Estimates for ideal, clean interfaces

Within ML-estimated r2SCAN+rVV10, tetragonal CuAlSe2(101)/rock-salt KH(110) is found to have an ideal work of separation (W_sep) of 0.86 J/m².

Within ML-estimated r2SCAN+rVV10, rhombohedral Pt2Te3(0001)/rock-salt TbAs(100) is found to have an ideal work of separation (W_sep) of 0.53 J/m².